ML-r²SCAN predicts that MgFeSn [I-4] has a max. atomic-sphere spin moment m_s of 2.78 μ_B.

ML-r²SCAN predicts that AlCoP [Pnma] has a max. atomic-sphere spin moment m_s of 0.47 μ_B.

ML-r²SCAN gives La4Ni3Sb3P8Rh2 [P3m1] a max. atomic-sphere spin moment m_s of 0.39 μ_B.

ML-r²SCAN+U predicts that BaAgRuO6 [P312] has a max. atomic-sphere spin moment m_s of 1.29 μ_B.

ML-r²SCAN predicts that F4FeSc [Pbam] has a max. atomic-sphere spin moment m_s of 3.32 μ_B.

ML-r²SCAN predicts that CuHfSnS4 [Imma] has a max. atomic-sphere spin moment m_s of 0.23 μ_B.

ML-r²SCAN+U gives CrMoO4F [C2/c] a max. atomic-sphere spin moment m_s of 2.41 μ_B.

ML-r²SCAN+U gives CuF7Na2Sc [C2/c] a max. atomic-sphere spin moment m_s of 0.80 μ_B.